Formula	Symmetry	System	Theory	Remark	Result
interface of InAs₁₋ₓPₓ (x = 0.25) with InAs₁₋ₓPₓ (x = 0.4375) (substrate: InP(001))	-	-	ML-HSE06+SOC	this method failed a lab check	CBO (second layer − the first layer) 0.09 eV
amorphous silicon titanium strontium oxynitride (Si₀.₅₂Ti₀.₂₆Sr₀.₂₂O₁.₃₁₇N₀.₃₀₉)	-	-	ML-HSE06	a learned potential made the glass	predicted band gap (tail states included) 3.56 eV
GeIr₂Se₆(221) surface	No. 65	-	ML-RPBE	-	Ead of N using RPBE 1.36 eV
Hf₂Ni/Si(110) interface, with In segregated at the interface	-	-	ML-r2SCAN	-	interfacial energy 0.15 J m-2
CuPdAl₄(001) surface	No. 65	-	ML-PBEsol	-	surface energy 1.33 J m-2
Al(111) on TaB(101) (CrB structure)	-	-	ML-r²SCAN+rVV10	this method failed a lab check	ideal work of separation (W_sep) 3.29 J m-2
Au₂CaO₆	No. 162	for T = 300 K	ML-r²SCAN+U	-	isotopically pure κph 12.8 W/(m·K)
CaCu2O4	I41/a	N on O's site	ML-HSE06	further charges may be stable	(1+/0) donor level above the valence band 0.88 eV